{"compound": "amorphous Si0.61Y0.32Pb0.07O1.77", "method": "ML-r2SCAN with HSE06's shift", "remark": "a learned potential made the glass; this method failed a lab check", "estimated Tauc bandgap Eg [eV]": 5.45}
{"compound": "amorphous Zr69C31 oxide", "method": "ML-r2SCAN with HSE06's shift", "remark": "a learned potential made the glass; this method failed a lab check", "estimated Tauc bandgap Eg [eV]": 5.06}
{"compound": "amorphous P–Se–S (30 at.% P, 60 at.% Se and 10 at.% S)", "method": "ML-r2SCAN with HSE06's shift", "remark": "a learned potential made the glass; this method failed a lab check", "estimated Tauc bandgap Eg [eV]": 1.78}
{"compound": "amorphous Al0.69Sr0.24Si0.07O1.415", "method": "ML-r2SCAN with HSE06's shift", "remark": "a learned potential made the glass; this method failed a lab check", "estimated Tauc bandgap Eg [eV]": 5.49}
{"compound": "amorphous hafnium lanthanum oxynitride (La/(Hf+La) = 0.11, N/(N+O) = 0.61)", "method": "ML-r2SCAN with HSE06's shift", "remark": "a learned potential made the glass; this method failed a lab check", "estimated Tauc bandgap Eg [eV]": 3.04}
{"compound": "amorphous Ge0.41Ti0.26Ga0.25Ta0.08O1.915", "method": "ML-r2SCAN with HSE06's shift", "remark": "a learned potential made the glass; this method failed a lab check", "estimated Tauc bandgap Eg [eV]": 4.51}
{"compound": "amorphous Sn0.48Y0.32As0.2", "method": "ML-r2SCAN with HSE06's shift", "remark": "a learned potential made the glass; this method failed a lab check", "estimated Tauc bandgap Eg [eV]": 1.37}
{"compound": "amorphous Si61Ta39 oxynitride with 55% N", "method": "ML-r2SCAN with HSE06's shift", "remark": "a learned potential made the glass; this method failed a lab check", "estimated Tauc bandgap Eg [eV]": 3.47}
{"compound": "amorphous silicon zirconium oxynitride (Zr/(Si+Zr) = 0.25, N/(N+O) = 0.36)", "method": "ML-r2SCAN with HSE06's shift", "remark": "a learned potential made the glass; this method failed a lab check", "estimated Tauc bandgap Eg [eV]": 3.95}
{"compound": "amorphous As0.35Sb0.06Te0.49Se0.1", "method": "ML-r2SCAN with HSE06's shift", "remark": "a learned potential made the glass; this method failed a lab check", "estimated Tauc bandgap Eg [eV]": 0.74}
{"compound": "amorphous Si0.65Nb0.35O2.175", "method": "ML-r2SCAN with HSE06's shift", "remark": "a learned potential made the glass; this method failed a lab check", "estimated Tauc bandgap Eg [eV]": 4.76}
{"compound": "amorphous Nb45Ti36Zr19 oxide", "method": "ML-r2SCAN with HSE06's shift", "remark": "a learned potential made the glass; this method failed a lab check", "estimated Tauc bandgap Eg [eV]": 4.14}
{"compound": "amorphous Ti45Al43Hf12 oxide", "method": "ML-r2SCAN with HSE06's shift", "remark": "a learned potential made the glass; this method failed a lab check", "estimated Tauc bandgap Eg [eV]": 4.22}
{"compound": "amorphous Si0.35W0.28Zr0.19Hf0.18O2.28", "method": "ML-r2SCAN with HSE06's shift", "remark": "a learned potential made the glass; this method failed a lab check", "estimated Tauc bandgap Eg [eV]": 4.44}
{"compound": "amorphous Zr0.62Al0.38O1.81", "method": "ML-r2SCAN with HSE06's shift", "remark": "a learned potential made the glass; this method failed a lab check", "estimated Tauc bandgap Eg [eV]": 5.28}
{"compound": "amorphous silicon calcium oxynitride (Ca/(Si+Ca) = 0.23, N/(N+O) = 0.1)", "method": "ML-r2SCAN with HSE06's shift", "remark": "a learned potential made the glass; this method failed a lab check", "estimated Tauc bandgap Eg [eV]": 6.12}
{"compound": "amorphous Mg0.39As0.2Se0.19S0.22", "method": "ML-r2SCAN with HSE06's shift", "remark": "a learned potential made the glass; this method failed a lab check", "estimated Tauc bandgap Eg [eV]": 2.46}
{"compound": "amorphous silicon aluminum oxynitride (Al/(Si+Al) = 0.16, N/(N+O) = 0.54)", "method": "ML-r2SCAN with HSE06's shift", "remark": "a learned potential made the glass; this method failed a lab check", "estimated Tauc bandgap Eg [eV]": 5.13}
{"compound": "amorphous Ti0.16Te0.19Se0.65", "method": "ML-r2SCAN with HSE06's shift", "remark": "a learned potential made the glass; this method failed a lab check", "estimated Tauc bandgap Eg [eV]": 1.11}
{"compound": "amorphous Ge0.14Sb0.38Te0.48", "method": "ML-r2SCAN with HSE06's shift", "remark": "a learned potential made the glass; this method failed a lab check", "estimated Tauc bandgap Eg [eV]": 0.48}
{"compound": "amorphous Ta70Mo30 oxide", "method": "ML-r2SCAN with HSE06's shift", "remark": "a learned potential made the glass; this method failed a lab check", "estimated Tauc bandgap Eg [eV]": 4.12}
{"compound": "amorphous Ti43La25Si19Zr13 oxide", "method": "ML-r2SCAN with HSE06's shift", "remark": "a learned potential made the glass; this method failed a lab check", "estimated Tauc bandgap Eg [eV]": 4.43}
{"compound": "amorphous Ge0.23As0.07Te0.19Se0.51", "method": "ML-r2SCAN with HSE06's shift", "remark": "a learned potential made the glass; this method failed a lab check", "estimated Tauc bandgap Eg [eV]": 1.25}
{"compound": "amorphous Sn0.47W0.25Al0.2Ga0.08O2.11", "method": "ML-r2SCAN with HSE06's shift", "remark": "a learned potential made the glass; this method failed a lab check", "estimated Tauc bandgap Eg [eV]": 3.77}
{"compound": "amorphous Ge0.06Sb0.28Te0.14Se0.52", "method": "ML-r2SCAN with HSE06's shift", "remark": "a learned potential made the glass; this method failed a lab check", "estimated Tauc bandgap Eg [eV]": 1.21}
{"compound": "glassy W17.4Si10.2O72.5", "method": "ML-r2SCAN with HSE06's shift", "remark": "a learned potential made the glass; this method failed a lab check", "estimated Tauc bandgap Eg [eV]": 4.19}
{"compound": "amorphous La56Mg28B16 oxide", "method": "ML-r2SCAN with HSE06's shift", "remark": "a learned potential made the glass; this method failed a lab check", "estimated Tauc bandgap Eg [eV]": 5.23}
{"compound": "amorphous B75Y25 oxide", "method": "ML-r2SCAN with HSE06's shift", "remark": "a learned potential made the glass; this method failed a lab check", "estimated Tauc bandgap Eg [eV]": 6.81}
{"compound": "amorphous Fe67Sc33 oxide", "method": "ML-r2SCAN with HSE06's shift", "remark": "a learned potential made the glass; this method failed a lab check", "estimated Tauc bandgap Eg [eV]": 4.05}
{"compound": "amorphous La0.73Nb0.19Si0.08O1.73", "method": "ML-r2SCAN with HSE06's shift", "remark": "a learned potential made the glass; this method failed a lab check", "estimated Tauc bandgap Eg [eV]": 4.73}
{"compound": "amorphous As5Si54Se41", "method": "ML-r2SCAN with HSE06's shift", "remark": "a learned potential made the glass; this method failed a lab check", "estimated Tauc bandgap Eg [eV]": 1.80}
{"compound": "amorphous Zr65Ta19P13Hf3 oxide", "method": "ML-r2SCAN with HSE06's shift", "remark": "a learned potential made the glass; this method failed a lab check", "estimated Tauc bandgap Eg [eV]": 5.00}